Task: estimate the ML-r2SCAN+rVV10 with HSE06 band edges result for rhombohedral Bi$_{2}$Te$_{2}$Se(0001) covered by rhombohedral PdCoO$_{2}$(0001) (remark: this method failed a lab check).
Answer: barrier height Φ$_{Bn}$ -0.72 eV

Task: estimate the ML-r2SCAN+rVV10 with HSE06 band edges result for tetragonal AgGaS$_{2}$(110) covered by fcc Pt(100), lattice match 4 (remark: this method failed a lab check).
Answer: barrier height Φ$_{Bn}$ 0.78 eV

Q: What does ML-r2SCAN+rVV10 with HSE06 band edges give for orthorhombic KAs(001) covered by pyrite-type CuS$_{2}$(110) (remark: this method failed a lab check)?
A: The barrier height Φ$_{Bn}$ is 1.20 eV.

Q: What does ML-r2SCAN+rVV10 with HSE06 band edges give for Fm-3m Pt(110) on Cmc21 Y3GaO6(110) (remark: this method failed a lab check)?
A: The barrier height Φ$_{Bn}$ is 2.72 eV.

Task: estimate the ML-r2SCAN+rVV10 with HSE06 band edges result for orthorhombic Na$_{2}$PtO$_{2}$(001) covered by fcc Pt(111) (remark: this method failed a lab check).
Answer: barrier height Φ$_{Bn}$ 2.45 eV

Q: What does ML-r2SCAN+rVV10 with HSE06 band edges give for monoclinic ScAl$_{3}$N$_{4}$(010) [wurtzite (11-20)] covered by fcc Pd(100) (remark: this method failed a lab check)?
A: The barrier height Φ$_{Bn}$ is 2.94 eV.

Task: estimate the ML-r2SCAN+rVV10 with HSE06 band edges result for zircon-type HfSiO$_{4}$(100) covered by hexagonal Sm(0001) (remark: this method failed a lab check; 4f levels left out).
Answer: barrier height Φ$_{Bn}$ 1.76 eV

Task: estimate the ML-r2SCAN+rVV10 with HSE06 band edges result for P4132 Ta3Al2C(100) on P-4m2 InGaAs2(100) [zincblende (110)] (remark: this method failed a lab check).
Answer: barrier height Φ$_{Bn}$ 0.07 eV

Q: What does ML-r2SCAN+rVV10 with HSE06 band edges give for cubic Xe(110) covered by rhombohedral Sb(0001) (remark: this method failed a lab check)?
A: The barrier height Φ$_{Bn}$ is 3.14 eV.

Task: estimate the ML-r2SCAN+rVV10 with HSE06 band edges result for tetragonal BaAl$_{2}$Te$_{4}$(100) covered by hexagonal Pt$_{2}$Si$_{3}$(0001) (remark: this method failed a lab check).
Answer: barrier height Φ$_{Bn}$ 0.51 eV

Task: estimate the ML-r2SCAN+rVV10 with HSE06 band edges result for monoclinic ScAl$_{3}$N$_{4}$(010) [wurtzite (11-20)] covered by cubic TmAu(110) (remark: this method failed a lab check; 4f levels left out).
Answer: barrier height Φ$_{Bn}$ 2.11 eV

Q: What does ML-r2SCAN+rVV10 with HSE06 band edges give for orthorhombic ScAlN$_{2}$(110) [wurtzite (10-10)] covered by tetragonal TaMoN(001) (remark: this method failed a lab check)?
A: The barrier height Φ$_{Bn}$ is 1.54 eV.